Approximate values from a learned model:

Q: What does ML-r2SCAN+U give for Cd7Fe2O10 in R3m, no. 160?
A: The bulk modulus K is 123 GPa.

Q: What does ML-r2SCAN meta-GGA give for Ba3TaGe2RhO10 in P-1, no. 2?
A: The bulk modulus K is 118 GPa.

Task: estimate the ML-r2SCAN meta-GGA result for Y3AgTe10Se5 in P4/nmm.
Answer: bulk modulus K 44.6 GPa

Task: estimate the ML-r2SCAN meta-GGA result for NdAg3Te3 in R-3, no. 148.
Answer: bulk modulus K 38.2 GPa

Q: What does ML-r2SCAN meta-GGA give for SrPdRhAs2 in I4/mmm, no. 139?
A: The bulk modulus K is 95 GPa.

Q: What does ML-r2SCAN meta-GGA give for Sr3AuSi2 in Pnma?
A: The bulk modulus K is 38.2 GPa.

Q: What does ML-r2SCAN meta-GGA give for Li3Mg6Al(AsO4)6 in R-3c, no. 167?
A: The bulk modulus K is 106 GPa.

Q: What does ML-r2SCAN meta-GGA give for Mn2Pd8As in P4/mmm, no. 123?
A: The bulk modulus K is 159 GPa.

Q: What does ML-r2SCAN meta-GGA give for ScTi2TaC4 in Cm, no. 8?
A: The bulk modulus K is 242 GPa.

Task: estimate the ML-r2SCAN+U result for Ca3Fe3(AsO4)4 in P21/c, no. 14.
Answer: bulk modulus K 84 GPa

Q: What does ML-r2SCAN+rVV10 give for ScZr2Ru4Te in I4/mmm, no. 139?
A: The bulk modulus K is 183 GPa.

Q: What does ML-r2SCAN meta-GGA give for PtGeAs in Pbca, no. 61?
A: The bulk modulus K is 143 GPa.

Q: What does ML-r2SCAN meta-GGA give for YbMnNi2Ge2 in C2/m, no. 12?
A: The bulk modulus K is 107 GPa.

Q: What does ML-r2SCAN+rVV10 give for ZnIn2Te3O in P1, no. 1?
A: The bulk modulus K is 37.1 GPa.

Q: What does ML-r2SCAN meta-GGA give for AcTiNbO6 in Pna21?
A: The bulk modulus K is 157 GPa.

Q: What does ML-r2SCAN+rVV10 give for Rb2NpPuS4 in P2/m, no. 10?
A: The bulk modulus K is 45.1 GPa.